Surrogate-model predictions

Fm-3m TbTe(100) on Fd-3m ScNi2(111) by surrogate r2SCAN+rVV10 → ideal work of separation 2.07 J m⁻²
tetragonal Ta2Si(101)/cubic MgPd(111) by surrogate r2SCAN+rVV10 → ideal work of separation 3.48 J m⁻²
tetragonal Hf5Te4(110)/tetragonal NbPd3(001) by surrogate r2SCAN+rVV10 → ideal work of separation 2.22 J m⁻²
tetragonal InGaP2(100) [zincblende (110)]/Ruddlesden-Popper Ca3Ti2O7(100) by surrogate r2SCAN+rVV10 → ideal work of separation 0.82 J m⁻²
CsCl-type NdCd(110)/tetragonal NiF2(110) by surrogate r2SCAN+rVV10 (remark: this method failed a lab check: work of separation) → ideal work of separation 1.4 J m⁻²
cubic RuAl(100)/tetragonal BaO2(110) by surrogate r2SCAN+rVV10 (remark: this method failed a lab check: work of separation) → ideal work of separation 2.18 J m⁻²
hexagonal Ta2AlC(0001)/rutile RuO2(110) by surrogate r2SCAN+rVV10 → ideal work of separation 4.92 J m⁻²
orthorhombic NaAlF4(010)/cubic HfPdSn(110) by surrogate r2SCAN+rVV10 → ideal work of separation 0.47 J m⁻²
Fd-3m LaNi2(111) on R-3m Ti5Al2C3(0001) by surrogate r2SCAN+rVV10 → ideal work of separation 2.93 J m⁻²
Fm-3m YB12(100) on I4/mmm TiAl3(112) by surrogate r2SCAN+rVV10 → ideal work of separation 3.81 J m⁻²
Cmcm NiB(010) on P-3m1 Hf2N2S(01-11) by surrogate r2SCAN+rVV10 (remark: this method failed a lab check: work of separation) → ideal work of separation 1.21 J m⁻²
Pm-3m Ti3InN(100) on Pm-3m SrMg(111) by surrogate r2SCAN+rVV10 → ideal work of separation 1.85 J m⁻²